Predictions of a model fitted to DFT for materials that may not exist:

When Sr2PdInAl4 (Amm2) is calculated with ML-r2SCAN, the hydrostatic bulk modulus is 46 GPa. We ran ML-HSE06 on CuAlSiO4 (I-4) and found that its sub-bandgap reflectance is 0.0577.